Rough figures, taken from calculations and perturbed at random

formula & symmetry & system & method & remark & result \\
\hline
4H-SiC & P63mc & interstitial F beside a F_i interstitial & approximate HSE06 & the host may rearrange around F_i–F_i(+2) & energy of the +2/0 transition above the valence band top 1.13 eV \\
wurtzite AlN & P63mc & As in place of one N atom & approximate HSE06 & As_N can rearrange into a lower defect & (+2/+1) level measured from the valence band maximum 0.55 eV \\
wurtzite GaN & - & substitutional aluminum on the gallium sublattice next to calcium in place of one gallium atom & approximate HSE06 & - & +1/0 level relative to the VBM 0.68 eV \\
α-Al2O3 & - & complex of the C_Al substitutional defect and a single O interstitial at nearest-neighbour separation & approximate HSE06 & the host may rearrange around C_Al–O_i(+3) & transition level above valence band (+3/+2) 0.77 eV \\
A-La2O3 & - & Al on La's site & approximate HSE06 & - & transition level above valence band (+1/0) 0.97 eV \\
zinc-blende GaSb & - & nearest-neighbour configuration of the Ga monovacancy and a single Zn atom replacing Ga & approximate HSE06 & - & position of the -2/-3 level above the VBM 0.45 eV \\